# ML estimates (not first-principles results)

Calculations on glassy P-Hf-O (cation ratio P:Hf = 61:39) with ML-r2SCAN with HSE06's shift (remark: a learned potential made the glass; this method failed a lab check) yield a predicted band gap energy by the Tauc method of 6.4 eV.